# A fitted model's guesses for real and hypothetical materials

Formula	Theory	Interface energy [J/m²]
NbO in contact with GaSb (110)	ML-r2SCAN meta-GGA	-0.1
CoAl in contact with AlN (10-10)	ML-r2SCAN meta-GGA	2.4
PdIn in contact with CdZnTe₂ (001)	ML-r2SCAN meta-GGA	0.7
TiRh₃ in contact with CdZnTe₂ (001)	ML-r2SCAN meta-GGA	0.7
CrSi in contact with AlN (0001)	ML-r2SCAN meta-GGA	2.6
NbCrN in contact with H-terminated diamond (110)	ML-r2SCAN meta-GGA	0.4
PdCoO2 on GaN(000-1)	ML-r2SCAN meta-GGA	-1.7
LaGa₂ in contact with diamond (110)	ML-r2SCAN meta-GGA	4.0
ScRh3 on Si(110), with segregated F	ML-r2SCAN meta-GGA	-2.6
Hf₅Sn₃ in contact with diamond (111)	ML-r2SCAN meta-GGA	2.8
Co2Si on BAs(001)	ML-r2SCAN meta-GGA	1.6
TiPdGe in contact with ZnTe (001)	ML-r2SCAN meta-GGA	0.9
ZrVSi in contact with Si (111), with segregated Sn	ML-r2SCAN meta-GGA	0.8
Ir₂Si in contact with Ga₂AsSb (110)	ML-r2SCAN meta-GGA	0.7
Ti in contact with InAlAs₂ (001)	ML-r2SCAN meta-GGA	-0.7
HfGe₂ in contact with CdS (0001)	ML-r2SCAN meta-GGA	-0.8
ZrCr₂ in contact with BeTe (110)	ML-r2SCAN meta-GGA	0.4
CuAl in contact with AlN (000-1)	ML-r2SCAN meta-GGA	1.9
RhIn in contact with H-terminated diamond (110)	ML-r2SCAN meta-GGA	0.1
Zr on Ga2AsSb(001)	ML-r2SCAN meta-GGA	-1.6
Be₅Au in contact with AlSb (110)	ML-r2SCAN meta-GGA	1.0
Pt3Zn on β-Ga2O3(001)	ML-r2SCAN meta-GGA	1.7
Ta₃Sn in contact with ZnO (000-1)	ML-r2SCAN meta-GGA	-1.9
HfNi₂Ga in contact with BAs (001)	ML-r2SCAN meta-GGA	0.7